Formula & Space group & System & Method & Remark & Result \\
\hline
CdSe (cadmium selenide) & P6$_3$mc & Se-on-Cd antisite (Se$_\text{Cd}$) & ML-HSE06 hybrid DFT & further charges may be stable & transition level above valence band (+1/0) 0.48 eV \\
HgWON2 & Cc & - & ML-HSE06 hybrid DFT & - & estimated band gap 1.91 eV \\
Li$_5$Si$_3$B$_{12}$ & I$\bar{4}$m2 & - & ML-r2SCAN meta-GGA & - & mean linear thermal expansion at 300 K 10.5 ppm/K \\
C$_{18}$H$_{20}$MnN$_4$O$_8$ & P$\bar{1}$ & - & ML-r2SCAN+U & without LO-TO splitting & top optical phonon 3474 cm-1 \\
BaSrRhTaO$_6$ & F$\bar{4}$3m & (111) slab & ML-r2SCAN meta-GGA & - & ionization energy 3.89 eV \\
francium copper oxide Fr$_2$CuO$_2$ & I4/mmm & - & ML-r2SCAN meta-GGA & - & mean electron mass 11.2 m_e \\
Sr$_2$CuSi$_2$O$_7$ & P$\bar{4}$2$_1$m & - & ML-r2SCAN+U & - & shear modulus 43.1 GPa \\
GaB2AsP2 & P-1 & temperature: 300 & ML-r2SCAN meta-GGA & - & mean lattice thermal conductivity with one isotope of each element at 300 K by the Boltzmann equation in r2SCAN 65 W/(m K) \\
H in the Ag matrix (T = 800 K) & - & - & ML-r2SCAN meta-GGA & - & free energy of segregation to grain boundaries 0.01 eV \\
face-centered cubic rhodium & - & dilute Hf solute & ML-r2SCAN meta-GGA & - & heat of solution from its element -2.62 eV \\
scandium sulfide Sc$_4$S$_3$ & Pm$\bar{3}$m & - & ML-r2SCAN meta-GGA & - & estimated band gap 0.00 eV \\
niobium vanadium boride Nb$_5$VB$_2$ & P$\bar{4}$m2 & - & ML-r2SCAN meta-GGA & - & plasma frequency 3.24 eV \\
Hf12Al3Cr7S3N7 & P-6m2 & - & ML-r2SCAN meta-GGA & - & shear modulus 111 GPa \\
Fr$_2$PoBr$_6$ & Fm$\bar{3}$m & - & ML-HSE06 hybrid DFT & - & electronic permittivity 3.77 \\
non-crystalline Zr-H-Si (37 at.% H and 19 at.% Si, balance Zr, mass density 2.261 g cm⁻³) & - & - & ML-r2SCAN meta-GGA & a learned potential made the glass & static dielectric constant 17.1 \\
barium yttrium copper selenide BaYCuSe$_3$ & Cmcm & Mn on the Cu site (Mn$_\text{Cu}$) & ML-HSE06 hybrid DFT & further charges may be stable & transition level above valence band (+1/0) 1.54 eV \\